Estimates, from a fitted model

# ML-estimated electron effective mass [m_e]; ML-estimated melting point [K]
ordered Al0.5Ga0.5Sb (F-43m, cubic), 0.11 1035
Li2H2TeO5, 0.68 890
AlIn0.4Ga0.6Ni2O5, 0.47 1959
K0.2Cs0.8S3, 2.0 617
Cs3BiS3, 1.1 981
AsCdK, 0.071 1138
C3N (Cmmm, orthorhombic), 1.0 1026
Nd2Mg2CdBi4S12, 0.31 1267
Ba7(SiS3)5, 0.9 1532
NaNbS3 (Pm-3m, cubic), 0.63 1082
Sr0.99La0.01SnO3, 0.38 2205
Rb2Mn3O4, 0.46 1462
Na6AlSb3, 0.25 1011
P2Pt3S8, 1.2 920
Ca3In5Cu2AgO13, 3.1 1698
BaLi2Al6S11, 0.8 1377
MgBi2Se4, 0.17 1109
LiNdO2, 0.9 1932
NaTi0.04Yb0.96S2, 2.5 1649
ZnGa2PbSeS4, 0.40 1197
Cd1.45Sc0.11In0.99Sn0.45O4, 0.21 1715
Cu2AsIO4, 0.66 973
Ga2PdAg2Se6, 0.39 950
Cu2W0.8Te0.2S4, 1.7 973
Cd1.15In1.7Sn0.141Ba0.009O4, 0.22 1791
Ir0.8Al1.2S3, 1.0 1436
Er2CdO4, 0.45 2144
YP2H7O10 (Aea2, orthorhombic), 0.66 726
BiTe0.95Sb0.05Cl, 0.19 778
EuTlSe2, 0.79 1325
Zr2Ag2O5, 0.62 1768